{"formula": "C16H24I2NiO14S2", "sg": "No. 2", "xc": "ML-HSE06", "predicted band gap [eV]": 3.65}
{"formula": "RhIn3", "sg": "No. 63", "xc": "ML-r2SCAN", "formation energy [eV/atom]": -0.34}